Values estimated by a neural network for possibly hypothetical materials (not first-principles results)

According to ML-r2SCAN+rVV10 with HSE06 band edges, a film of tetragonal ZrO2 (001) on cubic BeS (100) has a valence band lineup (ZrO2 measured from BeS) of -2.79 eV.
At the ML-r2SCAN+rVV10 with HSE06 band edges level, P4mm BaTiO3(100) on Imma Zn2SnO4(010) [spinel (110)] shows a valence band lineup (BaTiO3 measured from Zn2SnO4) of -0.12 eV.
According to ML-r2SCAN+rVV10 with HSE06 band edges, a film of orthorhombic Ca3VN3 (010) on rhombohedral RbErO2 (10-11) (remark: 4f levels left out) has a valence band lineup (Ca3VN3 measured from RbErO2) of 3.55 eV.
According to ML-r2SCAN+rVV10 with HSE06 band edges, P-3m1 CaI2(0001) on Pnma Sr2Ge(001) has a valence band lineup (CaI2 measured from Sr2Ge) of -3.85 eV.
According to ML-r2SCAN+rVV10 with HSE06 band edges, P-3m1 Ho2O2Se(0001) on I4/mcm CsN3(110) (remark: 4f levels left out) has a valence band lineup (Ho2O2Se measured from CsN3) of 1.19 eV.
At the ML-r2SCAN+rVV10 with HSE06 band edges level, a film of tetragonal RbAgO (100) on monoclinic Lu2WO6 (001) shows a valence band lineup (RbAgO measured from Lu2WO6) of 1.32 eV.
At the ML-r2SCAN+rVV10 with HSE06 band edges level, a film of cubic BAs (110) on orthorhombic InPO4 (112) shows a valence band lineup (BAs measured from InPO4) of 3.05 eV.
According to ML-r2SCAN+rVV10 with HSE06 band edges, a film of trigonal ZrS2 (0001) on trigonal Tm2O2S (0001) (remark: 4f levels left out) has a valence band lineup (ZrS2 measured from Tm2O2S) of -0.85 eV.
According to ML-r2SCAN+rVV10 with HSE06 band edges, R-3 MnTiO3(0001) on P-3m1 BaMg2Sb2(10-11) has a valence band lineup (MnTiO3 measured from BaMg2Sb2) of -2.33 eV.
According to ML-r2SCAN+rVV10 with HSE06 band edges, a film of rhombohedral RbHoSe2 (0001) on tetragonal La2Pd2O5 (100) (remark: 4f levels left out) has a valence band lineup (RbHoSe2 measured from La2Pd2O5) of 1.30 eV.
According to ML-r2SCAN+rVV10 with HSE06 band edges, a film of trigonal Si3N4 (10-10) on rhombohedral KNdTe2 (10-14) (remark: 4f levels left out) has a valence band lineup (Si3N4 measured from KNdTe2) of -1.78 eV.
According to ML-r2SCAN+rVV10 with HSE06 band edges, a film of hexagonal CdS (0001)A on PuBr3-type DyCl3 (010) (remark: 4f levels left out) has a valence band lineup (CdS measured from DyCl3) of 2.27 eV.
According to ML-r2SCAN+rVV10 with HSE06 band edges, a film of rhombohedral ZnSnF6 (01-12) on zinc-blende ZnTe (111)A, fit 2 has a valence band lineup (ZnSnF6 measured from ZnTe) of -5.67 eV.
At the ML-r2SCAN+rVV10 with HSE06 band edges level, a film of orthorhombic Zn2SnO4 (010) [spinel (110)] on rhombohedral InF3 (10-14) shows a valence band lineup (Zn2SnO4 measured from InF3) of 2.96 eV.
At the ML-r2SCAN+rVV10 with HSE06 band edges level, a film of cubic NaF (100) on M-LiTa3O8 (110) shows a valence band lineup (NaF measured from LiTa3O8) of -0.99 eV.
At the ML-r2SCAN+rVV10 with HSE06 band edges level, a film of trigonal CaMg2Bi2 (0001) on orthorhombic PtGeSe (010) shows a valence band lineup (CaMg2Bi2 measured from PtGeSe) of 0.94 eV.
At the ML-r2SCAN+rVV10 with HSE06 band edges level, a film of tetragonal Cu2HgSiTe4 (001) on tetragonal ZnF2 (110) shows a valence band lineup (Cu2HgSiTe4 measured from ZnF2) of 5.33 eV.
According to ML-r2SCAN+rVV10 with HSE06 band edges, a film of orthorhombic Ag3AsS4 (010) on trigonal La2O3 (01-11) has a valence band lineup (Ag3AsS4 measured from La2O3) of 0.82 eV.
At the ML-r2SCAN+rVV10 with HSE06 band edges level, Cmc21 BaMgF4(010) on P-4m2 AlGaAs2(100) [zincblende (110)], fit 2 shows a valence band lineup (BaMgF4 measured from AlGaAs2) of -6.44 eV.
At the ML-r2SCAN+rVV10 with HSE06 band edges level, a film of hexagonal MoSe2 (0001) on monoclinic Ta2O5 (100) shows a valence band lineup (MoSe2 measured from Ta2O5) of 3.31 eV.
At the ML-r2SCAN+rVV10 with HSE06 band edges level, Fm-3m MgS(100) on F-43m ZnS(111)A shows a valence band lineup (MgS measured from ZnS) of -0.47 eV.
At the ML-r2SCAN+rVV10 with HSE06 band edges level, a film of monoclinic ZnWO4 (010) on trigonal SiO2 (10-10) shows a valence band lineup (ZnWO4 measured from SiO2) of -0.16 eV.
At the ML-r2SCAN+rVV10 with HSE06 band edges level, Pnma SrZrO3(101) on 4H SiC(10-10) shows a valence band lineup (SrZrO3 measured from SiC) of -2.24 eV.
According to ML-r2SCAN+rVV10 with HSE06 band edges, a film of orthorhombic KCuO2 (110) on orthorhombic LiC (101) has a valence band lineup (KCuO2 measured from LiC) of 0.28 eV.
At the ML-r2SCAN+rVV10 with HSE06 band edges level, C2/c NdNbO4(010) on R-3m KDyS2(10-14) (remark: 4f levels left out) shows a valence band lineup (NdNbO4 measured from KDyS2) of -2.50 eV.
At the ML-r2SCAN+rVV10 with HSE06 band edges level, a film of cubic LiCl (100) on β-BeO2H2 (011) shows a valence band lineup (LiCl measured from BeO2H2) of 0.86 eV.
At the ML-r2SCAN+rVV10 with HSE06 band edges level, a film of rhombohedral BiAlO3 (11-20) on cubic KHgF3 (110) shows a valence band lineup (BiAlO3 measured from KHgF3) of 0.37 eV.
According to ML-r2SCAN+rVV10 with HSE06 band edges, a film of trigonal PtS2 (0001) on cubic PbS (111) has a valence band lineup (PtS2 measured from PbS) of -0.91 eV.
At the ML-r2SCAN+rVV10 with HSE06 band edges level, P63/mmc InSe(0001) on P-31m PbSb2O6(10-11) shows a valence band lineup (InSe measured from PbSb2O6) of 1.51 eV.
At the ML-r2SCAN+rVV10 with HSE06 band edges level, a film of hexagonal MoS2 (0001) on orthorhombic Ca2SnO4 (101) shows a valence band lineup (MoS2 measured from Ca2SnO4) of 0.75 eV.
According to ML-r2SCAN+rVV10 with HSE06 band edges, a film of hexagonal ScAl3C3 (0001) on grossite CaAl4O7 (100) has a valence band lineup (ScAl3C3 measured from CaAl4O7) of 4.84 eV.
At the ML-r2SCAN+rVV10 with HSE06 band edges level, a film of cubic BaO (100) on cubic K2PdCl6 (100) shows a valence band lineup (BaO measured from K2PdCl6) of 1.24 eV.